# Surrogate-model predictions for materials that may not exist

Formula	Symmetry	Method	Result
BaS3	P-421m	ML-DFT-r2SCAN	electronic contribution to the dielectric constant from r2SCAN 5.55
CdZnAsP	P212121	ML-DFT-r2SCAN	high-frequency dielectric constant 14.6